At the ML-r²SCAN+rVV10 level, Mg3ZnO4 (space group I4/mmm) shows an electron effective mass of 0.34 electron masses.
According to ML-DFT-r2SCAN, CdLa₂O₆P (space group P1) has an electron effective mass of 2.08 electron masses.
At the ML-r²SCAN with HSE06 band edges level, the GaN(0001)/RuZn₃ interface (remark: this method failed a lab check) shows an electron barrier of 1.20 eV.
According to ML-HSE06 + spin-orbit coupling, the Zn₀.₈₇₅Mg₀.₁₂₅S₀.₉₃₇₅Te₀.₀₆₂₅–AlAsP (P fraction 0.9375) heterointerface (substrate: GaAs(001)) (remark: this method failed a lab check) has an electron barrier from the first layer into the second of -0.33 eV.
According to ML-r²SCAN+rVV10, amorphous Ge40As3Sb28Al29 (remark: a learned potential made the glass) has a formation energy of -0.05 eV/atom.
According to an ML model of a dielectric-dependent hybrid + spin-orbit coupling, the LaAl₀.₅Sc₀.₅O₃–BiAl₀.₅Lu₀.₅O₃ heterointerface (substrate: LaScO₃(001)) (remark: this method failed a lab check) has an electron barrier from the first layer into the second of -2.11 eV.
At the ML-DFT-HSE06 level, YbTa2Si4 (space group Cc) shows an estimated band gap of 0.00 eV.
At the ML-r²SCAN+rVV10 level, Sn(100) [I4₁/amd]/CrSb(0001) [P6₃/mmc] (remark: this method failed a lab check) shows a work of separation of 2.04 J/m².
At the ML-r²SCAN with HSE06 band edges level, H on the C site in C₁₂H₈O₃ (space group P-1) (remark: further charges may be stable) shows a transition level above valence band (+1/0) of 0.86 eV.
At the ML-DFT-r2SCAN level, Pd₇Si₂Sn (space group I4/mmm) shows a formation energy of -0.60 eV per atom.
At the ML-DFT-r2SCAN level, Al₃HgLiO₁₂Si₃ (space group P-1) (remark: without LO-TO splitting) shows a highest zone-center phonon of 1111 cm⁻¹.
At the ML-DFT-r2SCAN level, the interface between RhSi and HfO₂, with 7 O/nm² at the interface (remark: a learned potential made the glass) shows a unrelaxed work of separation of 3.27 J/m².
At the ML-HSE06 + spin-orbit coupling level, the In₀.₁₈₇₅Ga₀.₈₁₂₅As₀.₂₅P₀.₇₅–Al₀.₆₈₇₅Ga₀.₃₁₂₅As₀.₃₇₅P₀.₆₂₅ heterointerface (substrate: GaAs(001)) (remark: this method failed a lab check) shows a hole barrier from the first layer into the second of 0.30 eV.
According to ML-DFT-r2SCAN, In₂O₉Pb₂Si₂ (space group Pna2₁) has an estimated band gap of 3.58 eV.
At the ML-r²SCAN with HSE06's shift level, amorphous Ta67Ge23Si10 oxide (remark: a learned potential made the glass; this method failed a lab check) shows an estimated Tauc gap of 4.89 eV.
According to ML-DFT-r2SCAN, the ZnS(110)/K interface has an interface energy of -1.66 J/m².